Crystal & Symmetry & System & Method & Remark & Result \\
\hline
trigonal Na$_2$Ti$_4$O$_9$ & P$\bar{3}$c1 & - & ML-HSE06 & - & total (electronic + ionic) dielectric constant 23 \\
CaLaPd2Pt6B2 & P6/mmm & - & ML-r²SCAN & - & estimated band gap 0.0 eV \\
Cd3Te2S & Cc & - & ML-DD-RSH-CAM with spin-orbit coupling & - & estimated band gap 1.7 eV \\
(001) monoclinic Ta$_2$Pd$_3$ surface & C2/m & - & ML-r²SCAN & - & work function Φ 4.5 eV \\
rhombohedral PSI & R3m & - & ML-HSE06+D3 & - & total (electronic + ionic) dielectric constant 44 \\
(001) monoclinic Ba$_4$PtN surface & C2/m & - & ML-r²SCAN & - & work function Φ 2.6 eV \\
mullite-type GdMn$_2$O$_5$ & - & - & ML-r2SCAN+U & - & effective hole mass 7 m_e \\
PtO$_2$ (110) (Pnnm) deposited on PtGeSe (010) (Pca2$_1$) & - & - & ML-r2SCAN+rVV10 with HSE06 band edges & - & band offset VBM(film) − VBM(substrate) -0.6 eV \\
Ca2Ni2Ga & C2/c & (001) surface & ML-r²SCAN & - & surface formation energy 1.0 J m-2 \\
orthorhombic La$_2$SnAl & Cmcm & - & ML-r2SCAN+rVV10 & - & ω$_p$ 2.3 eV \\
orthorhombic KNbO$_2$F$_2$ & Pbcm & - & ML-r²SCAN & without LO-TO splitting & top zone-centre optical mode 893 cm⁻¹ \\
Si$_{0.71}$Mg$_{0.19}$B$_{0.1}$O$_{1.76}$ glass & - & - & ML-r²SCAN & a learned potential made the glass & static dielectric constant 4.8 \\
Rh (111)/Ca-terminated CaZrO$_3$ (010) & - & - & ML-r2SCAN+rVV10 & this method failed a lab check & ideal work of separation (W$_{sep}$) 1.3 J m-2 \\
Im-3m Nb(110) on Fm-3m CdO(100) & - & - & ML-r2SCAN+rVV10 with HSE06 band edges & this method failed a lab check & Schottky barrier height for electrons -1.1 eV \\
tetragonal LiZnGaAs$_2$ & I$\bar{4}$ & single Zn ↔ Li site swap, charge: 0 & ML-r²SCAN & - & energy cost of swapping two nearby atoms 0.3 eV \\
tetragonal ZrI$_2$Br & P4/mmm & - & ML-HSEsol & - & estimated band gap 0.5 eV \\
monoclinic Lu$_3$Te$_2$PdO$_9$F$_3$ & P2$_1$/m & V$_{O}$ center & ML-r2SCAN with HSE06 band edges & further charges may be stable & (0/+) charge transition level above the VBM 1.8 eV \\
Si$_{0.25}$Ge$_{0.75}$–Si$_{0.96875}$Ge$_{0.03125}$ heterointerface on GaAs(001) & - & - & ML-HSE06+SOC & this method failed a lab check & band offset VBM(first layer) − VBM(second layer) 0.4 eV \\
cubic ZrIrPb & F$\bar{4}$3m & - & ML-r²SCAN & - & ω$_p$ 3.9 eV \\
(11$\bar{2}$0) hexagonal Zr$_4$GaGeC$_2$ surface & P$\bar{6}$m2 & - & ML-r²SCAN & - & work function Φ 3.1 eV \\
monoclinic Ca$_2$Br$_5$ & C2/m & - & ML-r²SCAN & - & incompressibility 11 GPa \\
trigonal YSiAsO$_6$ & P$\bar{3}$1c & - & ML-r²SCAN & - & direction-averaged phonon thermal conductivity of the isotopically pure crystal at 300 K from the Boltzmann transport equation with r2SCAN 17 W m-1 K-1 \\
tetragonal Sr$_3$Al$_2$As$_8$Pt$_3$ & I4mm & - & ML-r2SCAN+rVV10 & - & ω$_p$ 3.5 eV \\
Ge$_{0.31}$As$_{0.07}$Se$_{0.62}$ glass & - & - & ML-HSE06 & a learned potential made the glass & estimated E$_g$ excluding tail states 2.1 eV \\
tetragonal Ca$_2$Pt$_9$Ga & P4/mmm & - & ML-r²SCAN & - & heat of formation -0.6 eV atom⁻¹ \\
RhPd3B2 & P-3c1 & (0001) surface & ML-r²SCAN & - & surface formation energy 1.6 J m-2 \\
tetragonal AlPt$_2$Ga & I4/mmm & - & ML-r²SCAN & - & ω$_p$ 6.3 eV \\
HfZrSiO$_x$N$_y$ glass (Hf:Zr:Si = 50:29:21, O:N = 51:49) & - & - & ML-r²SCAN & a learned potential made the glass & static dielectric constant 22 \\
monoclinic Ru$_4$I$_{10}$Br$_5$Cl & Cm & - & ML-r²SCAN & - & modulus of rigidity 5 GPa \\
YPd gate on a-HfO$_2$ & - & - & ML-r²SCAN & a learned potential made the glass & unrelaxed W$_{sep}$ 3.0 J m-2 \\
tetragonal AlRh$_2$ & I4$_1$/amd & - & ML-r²SCAN & - & incompressibility 222 GPa \\
orthorhombic ScTa$_2$P$_2$ & Pbcm & - & ML-PBEsol & - & modulus of rigidity 100 GPa \\